Estimated by a model fitted to DFT

{"compound": "Nb2B3(010)/tantalum trisulfide (10-1)", "method": "ML-r2SCAN+rVV10", "ideal work of separation (W_sep) [J m⁻²]": 2.55}
{"compound": "InGaAs2(100) [zincblende (110)]/Rb2CaH4(001)", "method": "ML-r2SCAN+rVV10", "ideal work of separation (W_sep) [J m⁻²]": 0.28}
{"compound": "BaAg5(10-10)/Ti2AlN(10-10)", "method": "ML-r2SCAN+rVV10", "ideal work of separation (W_sep) [J m⁻²]": 1.5}
{"compound": "ruthenium(10-11)/nickel monosilicide (111)", "method": "ML-r2SCAN+rVV10", "ideal work of separation (W_sep) [J m⁻²]": 4.97}
{"compound": "Co2FeSi(100)/molybdenum mononitride (10-10)", "method": "ML-r2SCAN+rVV10", "ideal work of separation (W_sep) [J m⁻²]": 4.21}
{"compound": "P63/mmc Re(0001) on P4/nmm LaCuOS(101)", "method": "ML-r2SCAN+rVV10", "remark": "this method failed a lab check: work of separation", "ideal work of separation (W_sep) [J m⁻²]": 1.89}
{"compound": "titanium carbide (100)/TaRu(111)", "method": "ML-r2SCAN+rVV10", "ideal work of separation (W_sep) [J m⁻²]": 3.49}
{"compound": "P6422 TaSi2(0001) on P-3m1 BaMg2Sb2(0001)", "method": "ML-r2SCAN+rVV10", "remark": "this method failed a lab check: work of separation", "ideal work of separation (W_sep) [J m⁻²]": 1.78}
{"compound": "palladium monotelluride (10-10)/gallium selenide (0001) [P6_3/mmc]", "method": "ML-r2SCAN+rVV10", "remark": "this method failed a lab check: work of separation", "ideal work of separation (W_sep) [J m⁻²]": 0.26}
{"compound": "tantalum hemicarbide (0001)/Ta3B2(100)", "method": "ML-r2SCAN+rVV10", "ideal work of separation (W_sep) [J m⁻²]": 5.35}
{"compound": "Fdd2 Y3Ge5(001) on P-3m1 Sc2C(0001)", "method": "ML-r2SCAN+rVV10", "ideal work of separation (W_sep) [J m⁻²]": 2.8}
{"compound": "zinc telluride (111)A/cesium peroxide (010)", "method": "ML-r2SCAN+rVV10", "ideal work of separation (W_sep) [J m⁻²]": 0.66}